These calculated values have been blurred a little, so none is exact.

The approximate r2SCAN+rVV10 with HSE06 band edges data give the conduction band lineup (Sc2O3 measured from ZrS3) for Ia-3 Sc2O3(110) on P21/m ZrS3(001) as 3.8 eV.
Note that the approximate HSE06 (Ansatz, unrelaxed, k points: 2, spin: True, spin orbit: False) segregation energy E_seg from the bulk for Sb_Si at the a-Co0.50Si0.50/Si contact (sample 2, plane 1, site 3, neighbours: 4 Co, 2 Si) is about -0.78 eV.
Using approximate r²SCAN, we find that the upper bound on the 3D migration barrier for interstitial Ru diffusion in polar orthorhombic hafnium oxide (q = +2) is 4.8 eV.
At the approximate r2SCAN (VASP, relaxed) level, the electron Schottky barrier shift ΔφBn for sample 3 of the Ga-doped a-Pt0.50Si0.50/Si contact (dopant on Si site 10 of the film, coordination shell of 5 Pt) is -0.1 eV.
[approximate HSE06] The dopant segregation energy (interface minus Ge bulk) for O as an interstitial at the interface of GaAs on Ge(110) (1.46×10¹⁴ per cm²) is about -0.2 eV.
Turning to a-Co0.50Si0.50/Si (contact sample 2, dopant: As_Si, plane 3, site 3, NN: 4 Si), the approximate HSE06 + SOC segregation energy E_seg from the bulk amounts to about -0.66 eV.
